Calculated results with some random noise added

Q: What does approximate HSE06 give for the Sn_Ge-O_i pair in zinc-blende SiGe (F-43m) (an ordered alloy) (remark: Sn_Ge–O_i(0) can rearrange into a lower defect; Sn_Ge(0) can rearrange into a lower defect)?
A: The binding energy (positive if they attract) (between neutral defects) is -0.18 eV.

Task: estimate the approximate HSE06 result for the S_O-Sc_Hf pair in monoclinic HfO2 (remark: a level of S_O–Sc_Hf may be missing).
Answer: binding energy (positive if they attract) (Fermi level at the conduction band's bottom) 0.33 eV

Q: What does approximate HSE06 give for one B atom in place of a host Si atom directly beside a vacancy on the O sublattice in α-quartz SiO2 (P3221)?
A: The binding energy (positive if they attract) (B_Si(-1) + v_O(+2) → B_Si–v_O(+1)) is 5.22 eV.

Q: What does approximate HSE06 give for scandium replacing a magnesium atom next to a V_Mg vacancy in periclase (MgO)?
A: The charge-conserving binding energy for Sc_Mg(+1) + v_Mg(+1) → Sc_Mg–v_Mg(+2) is 0.44 eV.

Task: estimate the approximate HSE06 result for Li substituting for Ga beside Be on the Ga site in β-Ga2O3 (remark: the host may rearrange around Be_Ga–Li_Ga(+1)).
Answer: binding energy of the complex formed via Be_Ga(0) + Li_Ga(+1) → Be_Ga–Li_Ga(+1) 0.62 eV

Q: What does approximate HSE06 give for the first-neighbour pair formed by In substituting for Ga and the P-on-N substitution in hexagonal GaN?
A: The energy gain upon In_Ga(0) + P_N(0) → In_Ga–P_N(0) is 0.17 eV.

Task: estimate the approximate HSE06 result for the Se_P-V_P complex in zinc-blende InP (F-43m).
Answer: binding energy associated with Se_P(+1) + v_P(+1) → Se_P–v_P(+2) -0.33 eV

Task: estimate the approximate HSE06 result for Ti on Al's site next to interstitial H in wurtzite AlN.
Answer: binding energy of the pair in charge state -2 0.2 eV

Q: What does approximate HSE06 give for a nearest-neighbor pair of S on the N site and C in place of one B atom in zinc-blende BN (remark: C_B–S_N can rearrange into a lower defect)?
A: The energy lowering upon pairing, C_B(+1) + S_N(+1) → C_B–S_N(+2) is -0.69 eV.

Task: estimate the approximate HSE06 result for nitrogen on the carbon site beside magnesium substituting for silicon in 4H-SiC.
Answer: binding energy associated with Mg_Si(0) + N_C(+1) → Mg_Si–N_C(+1) 0.88 eV

Q: What does approximate HSE06 give for the 1NN complex of a vacant Cd site with the Na_Cd substitutional defect in zinc-blende CdTe (F-43m)?
A: The neutral-state association energy is 0.84 eV.

Q: What does approximate HSE06 give for arsenic replacing a silicon atom next to substitutional boron on the silicon sublattice in diamond cubic Si (Fd-3m)?
A: The neutral-state association energy is 1.3 eV.